Estimates from a network trained on simulations (not simulated directly).

crystal  space group  case  functional  remark  result
MgAg₂Sb₆Ir₂Pt₃  Cm  -  ML-DFT-r2SCAN  -  shear modulus μ 39.5 GPa
MoSeS  P3̄m1  point defect F_{Se}  ML-r²SCAN+rVV10 with HSE06 band edges  further charges may be stable  transition level ε(0/-1) measured from the VBM 1.25 eV
Ti₄InTe₆S₂  P1  -  ML-r²SCAN+rVV10  -  estimated bandgap energy 0.00 eV
In₀.₃₇₅Al₀.₆₂₅N/Al₀.₅Ga₀.₅N heterojunction grown on In₀.₀₆₂₅Al₀.₉₃₇₅N(0001)  -  -  ML-HSE06 + spin-orbit coupling  this method failed a lab check  conduction band discontinuity ΔE_c (positive if higher in Al₀.₅Ga₀.₅N) 1.09 eV
NaSiBO₄  Pca2₁  point defect V_{O}⁰, O-rich  ML-DFT-r2SCAN  -  energy of formation 5.87 eV
LuBiAsCl3  P-3  interstitial H  an ML model of the study of a defect (r²SCAN+rVV10, against HSE06's band edges)  further charges may be stable  E_f(defect) at E_F = (E_V + E_C)/2 for the most favorable chemical potentials 1.02 eV
CuAgSm₂O₂S₂  P4̄m2  -  ML-DFT-r2SCAN  -  conduction-band effective mass 0.35 m_0
TlBiSe₂O₈  R3̄  point defect V_{O}⁰, O-rich  ML-DFT-r2SCAN  -  energy of formation 1.14 eV